1. Al4Fe5Cu3Rh3Au2 [I4mm]: ML-r2SCAN meta-GGA luminous transmittance T_lum for a 10 nm thin film 25.4 %
2. Sc3Ga9Fe2Sn2Ir6 [Cmcm]: ML-r2SCAN meta-GGA luminous transmittance T_lum for a 10 nm thin film 26.6 %
3. La2Sr3Pd2Al [Cm]: ML-r2SCAN meta-GGA luminous transmittance T_lum for a 10 nm thin film 38.7 %
4. MgGa9Al2 [P4/mmm, No. 123]: ML-r2SCAN meta-GGA luminous transmittance T_lum for a 10 nm thin film 9.5 %
5. V2AuSr [I4/mmm, No. 139]: ML-r2SCAN meta-GGA luminous transmittance T_lum for a 10 nm thin film 26.7 %
6. Sr9Ca3Sm3O4 [P63mc, No. 186]: ML-r²SCAN+rVV10 luminous transmittance T_lum for a 10 nm thin film 56.6 %
7. Pd5Zn3 [Cmmm, No. 65]: ML-r2SCAN meta-GGA luminous transmittance T_lum for a 10 nm thin film 25.3 %
8. W3Al2N [P4132, No. 213]: ML-r2SCAN meta-GGA luminous transmittance T_lum for a 10 nm thin film 21.6 %
9. Hf6PdCu [I4/mmm, No. 139]: ML-r2SCAN meta-GGA luminous transmittance T_lum for a 10 nm thin film 23.1 %
10. Ir5SnB [P4/mmm, No. 123]: ML-r2SCAN meta-GGA luminous transmittance T_lum for a 10 nm thin film 18.1 %
11. La8ScZn7Ga8 [P21]: ML-r2SCAN meta-GGA luminous transmittance T_lum for a 10 nm thin film 18.0 %
12. YMgNi2Ga2 [P-3m1, No. 164]: ML-r2SCAN meta-GGA luminous transmittance T_lum for a 10 nm thin film 38.2 %
13. YRhGe [Cmcm, No. 63]: ML-r2SCAN meta-GGA luminous transmittance T_lum for a 10 nm thin film 27.8 %
14. Cr3Rh2Ir3 [P-1, No. 2]: ML-r2SCAN meta-GGA luminous transmittance T_lum for a 10 nm thin film 10.5 %
15. La2PdAu3Sn2 [R-3m, No. 166]: ML-r2SCAN meta-GGA luminous transmittance T_lum for a 10 nm thin film 34.7 %
16. Sc2CuAu [Fm-3m, No. 225]: ML-r2SCAN meta-GGA luminous transmittance T_lum for a 10 nm thin film 57.0 %
17. Sr2Zn6GaAl [C2/m, No. 12]: ML-r2SCAN meta-GGA luminous transmittance T_lum for a 10 nm thin film 22.6 %
18. YPd12B4 [P-3m1]: ML-r2SCAN meta-GGA luminous transmittance T_lum for a 10 nm thin film 27.2 %
19. NpCo2 [Fd-3m]: ML-r2SCAN meta-GGA luminous transmittance T_lum for a 10 nm thin film 14.3 %
20. SrNb6Sn6 [P6/mmm]: ML-r2SCAN meta-GGA luminous transmittance T_lum for a 10 nm thin film 27.6 %
21. Ba2RhIn [Amm2, No. 38]: ML-r2SCAN meta-GGA luminous transmittance T_lum for a 10 nm thin film 32.6 %
22. Y3Cu6Zn5 [Immm]: ML-r2SCAN meta-GGA luminous transmittance T_lum for a 10 nm thin film 34.0 %
23. GdHf7Ag32Pd40 [P4/mmm, No. 123]: ML-r2SCAN meta-GGA luminous transmittance T_lum for a 10 nm thin film 21.5 %
24. Ba2AgAu [Pmc21, No. 26]: ML-r2SCAN meta-GGA luminous transmittance T_lum for a 10 nm thin film 47.3 %